Surrogate-model predictions

We ran ML-r²SCAN+rVV10 on hexagonal AuSn(10-11) deposited on hexagonal Mg(10-10) and found that its work of separation is 1.91 J/m².
We ran ML-r²SCAN+rVV10 on R-3c Cr2O3(01-12) on I41/amd ScPO4(110) and found that its work of separation is 0.99 J/m².
When P4/mbm Nb3Si2(110) on P63/mmc RhTe(10-10) is calculated with ML-r²SCAN+rVV10, the work of separation is 3.02 J/m².
We ran ML-r²SCAN+rVV10 on P63/m Nb3S4(10-10) on Pm-3m Cu3Au(110) and found that its work of separation is 1.9 J/m².
We ran ML-r²SCAN+rVV10 on β-WP2(111) deposited on rhombohedral KHoS2(10-14) (remark: this method failed a lab check: work of separation) and found that its work of separation is 1.04 J/m².
We ran ML-r²SCAN+rVV10 on trigonal Sc2C(0001) deposited on cubic NiAl(110) and found that its work of separation is 3.28 J/m².
We ran ML-r²SCAN+rVV10 on SiO2(101) [P41212] deposited on orthorhombic InOF(100) and found that its work of separation is 2.49 J/m².
We ran ML-r²SCAN+rVV10 on I41/amd Sn(100) on Pmn21 Cu2CdGeS4(010) (remark: this method failed a lab check: work of separation) and found that its work of separation is 0.45 J/m².
We ran ML-r²SCAN+rVV10 on orthorhombic ScSi(001) deposited on CsCl-type NdHg(100) and found that its work of separation is 2.19 J/m².
We ran ML-r²SCAN+rVV10 on tetragonal Pb2ZrTiO6(100) [perovskite (110)] deposited on antifluorite K2Te(110) and found that its work of separation is 0.92 J/m².
When β-Mo2N(101) deposited on orthorhombic Ca2Sn(100) is calculated with ML-r²SCAN+rVV10 (remark: this method failed a lab check: work of separation), the work of separation is 2.18 J/m².
When cubic HoTl(110) deposited on cubic TiRu(110) is calculated with ML-r²SCAN+rVV10, the work of separation is 3.14 J/m².
When P63/m Nb3S4(10-10) on Fm-3m CoSi2(110) is calculated with ML-r²SCAN+rVV10, the work of separation is 2.14 J/m².
When cubic PbTiO3(110) deposited on cubic ZnSe(110) is calculated with ML-r²SCAN+rVV10, the work of separation is 1.11 J/m².
When Fm-3m ScSb(100) on P63/mmc Al5C3N(0001) is calculated with ML-r²SCAN+rVV10 (remark: this method failed a lab check: work of separation), the work of separation is 0.7 J/m².
We ran ML-r²SCAN+rVV10 on P-421m BaTe3(001) on P4/nmm TmOI(001) and found that its work of separation is 0.18 J/m².
We ran ML-r²SCAN+rVV10 on a Ca(111)/V2O5(001) stack (remark: this method failed a lab check: a work of adhesion's change between two substrates) and found that its work of separation is 3.49 J/m².
We ran ML-r²SCAN+rVV10 on cubic Pd3Sn(100) deposited on hexagonal Zr5Al3C(10-10) and found that its work of separation is 4.58 J/m².
We ran ML-r²SCAN+rVV10 on a Sr(111)/B-ended ZrB2(0001) stack (remark: this method has passed no lab check, and failed one on pairs that react) and found that its work of separation is 3.25 J/m².
When zircon-type GdVO4(100) deposited on cubic Rb2SnCl6(111) is calculated with ML-r²SCAN+rVV10, the work of separation is 0.49 J/m².
When P-3m1 Mg3Nb6O11(01-12) on P3m1 CuScS2(11-20) is calculated with ML-r²SCAN+rVV10, the work of separation is 1.56 J/m².
We ran ML-r²SCAN+rVV10 on a Pd(111)/Ni2Si(100) stack (remark: this method has passed no lab check, and failed one on pairs that react) and found that its work of separation is 3.97 J/m².
We ran ML-r²SCAN+rVV10 on hexagonal Zr5Al3C(0001) deposited on rhombohedral Sb2Te2Se(0001) (remark: this method failed a lab check: work of separation) and found that its work of separation is 2.08 J/m².
When monoclinic Ta2Te3(20-1) deposited on tetragonal FePd(101) is calculated with ML-r²SCAN+rVV10, the work of separation is 1.2 J/m².